## TaRu on InAlP2(110)
ML-r²SCAN with HSE06 band edges results
remark: this method failed a lab check
electron barrier: 1.01 eV

## TaRh3 contact on ZnO(10-10)
ML-r²SCAN with HSE06 band edges results
remark: this method failed a lab check
electron barrier: -0.09 eV

## YIn3 contact on Ge(100)
ML-r²SCAN with HSE06 band edges results
remark: this method failed a lab check
electron barrier: 0.26 eV

## RuAl contact on β-Ga2O3(-201)
ML-r²SCAN with HSE06 band edges results
remark: this method failed a lab check
electron barrier: -0.14 eV

## YPt3 contact on SiGe(110)
ML-r²SCAN with HSE06 band edges results
remark: this method failed a lab check
electron barrier: 0.78 eV

## RhTe2 contact on diamond(100)
ML-r²SCAN with HSE06 band edges results
remark: this method failed a lab check
electron barrier: 4.16 eV

## CaSi contact on diamond(110)
ML-r²SCAN with HSE06 band edges results
remark: this method failed a lab check
electron barrier: 4.05 eV

## Ni2P contact on AlGaN2(0001)
ML-r²SCAN with HSE06 band edges results
remark: this method failed a lab check
electron barrier: 2.14 eV

## Mo2S3 contact on InGaP2(110)
ML-r²SCAN with HSE06 band edges results
remark: this method failed a lab check
electron barrier: 0.92 eV

## Zr3Cu4Si2 contact on H-terminated diamond(110)
ML-r²SCAN with HSE06 band edges results
remark: this method failed a lab check
electron barrier: 4.90 eV

## VB contact on BeTe(001)
ML-r²SCAN with HSE06 band edges results
remark: this method failed a lab check
electron barrier: 1.94 eV

## Rh2Sb contact on GaN(10-10)
ML-r²SCAN with HSE06 band edges results
remark: this method failed a lab check
electron barrier: 1.46 eV

## PtSn contact on α-Ga2O3(0001)
ML-r²SCAN with HSE06 band edges results
remark: this method failed a lab check
electron barrier: 1.48 eV

## Ni2B on AlGaN2(000-1)
ML-r²SCAN with HSE06 band edges results
remark: this method failed a lab check
electron barrier: 1.67 eV

## W5Si3 on Si(110)
ML-r²SCAN with HSE06 band edges results
remark: this method failed a lab check
electron barrier: 0.54 eV

## PtAl2 contact on F-terminated diamond(111)
ML-r²SCAN with HSE06 band edges results
remark: this method failed a lab check
electron barrier: 0.53 eV